All results below come from a machine-learned surrogate that estimates what the named method would give; none is a calculation or measurement. Some random noise has been added.

In the ML-HSE06 description of Mn at an interstitial site next to Cd on the Ge sublattice in SiGe (F-43m), the neutral-pair binding energy is 1.7 eV.
ML-r2SCAN bulk-to-interface transfer energy (dopant energy at the best interface site minus that in the semiconductor) for the Au (fcc)/Si(111) heterointerface hosting the Nb_i defect (remark: an idealized interface): -1.3 eV.
ML-r2SCAN+rVV10 | the Cu(111)/rock salt-type TiN(001) interface with 8.4e14 C atoms per square centimetre (remark: this method has passed no lab check, and failed one on pairs that react) | relaxed work of adhesion | 1.8 J/m²
ML-r2SCAN+rVV10 puts the relaxed work of separation (impurity left on the energetically preferred surface) for Au(111) on B-ended NbB2(0001) (aluminium diboride structure) with a sheet density of 6.0e14 S atoms per cm² between them (remark: this method has passed no lab check, and failed one on pairs that react) at 0.40 J/m2.
Result for a single Ta interstitial at the SiGe(001) face beneath a layer of WSi2 (remark: an idealized interface), ML-r2SCAN level, bulk-to-interface transfer energy (dopant energy at the best interface site minus that in the semiconductor): -2.9 eV.
[ML-HSE06] The neutral-pair binding energy (positive when the pair is more stable than its separate neutral parts) for the nearest-neighbour configuration of interstitial H and a single Al atom replacing Y in Y2O3 (Ia-3) is 1.5 eV.
With the ML-HSE06 functional, the neutral-pair binding energy for H on the O sublattice and a single Ru atom replacing Ti on neighbouring sites in SrTiO3 (I4/mcm) works out to 1.1 eV.
With ML-HSE06, the neutral-state binding energy for a pair of adjacent defects in SiGe, ordered as zinc blende (the real alloy is random) comprising one N atom in an interstitial position and one Al atom in place of a host Si atom is 1.21 eV.
Within ML-HSE06, the pair binding energy for substitutional Li on the Mg site in the first coordination shell of an interstitial Pt atom in MgO (Fm-3m) (remark: all defects neutral) comes to 5.7 eV.
The pairing energy (isolated neutral defects minus neutral pair, positive if bound) for a single P atom replacing O and the Sn-on-Si substitution in adjacent positions in the α-quartz SiO2 lattice, according to ML-HSE06, is 0.7 eV.
The ML-r2SCAN+rVV10 work of adhesion (energy per area to part the interface into relaxed surfaces, leaving the impurity where the energy is lower) for the interface between Ag(111) and rutile-type GeO2(101) containing 1.08 ML of H (remark: this method failed a lab check: a work of adhesion's change between two substrates) is 0.8 J/m².
With exchange and correlation described by ML-r2SCAN+rVV10, the work of adhesion (energy per area to part the interface into relaxed surfaces, leaving the impurity where the energy is lower) for a film of Cd(0001) on FeSi-type RhSi(001) with F at an areal density of 9.2 nm^-2 at the interface (remark: this method has passed no lab check, and failed one on pairs that react) is 0.9 J/m².
Evaluating the neutral-pair binding energy (positive when the pair is more stable than its separate neutral parts) for a single Re atom replacing Zr directly beside Fe at an interstitial site in zircon, ZrSiO4 with ML-HSE06 gives 5.5 eV.
When the vacancy-centred SiAsV cluster in Ge (Fd-3m) is treated with ML-HSE06, the total binding energy (neutral cluster relative to all its separate neutral parts, positive if bound) is 1.5 eV.
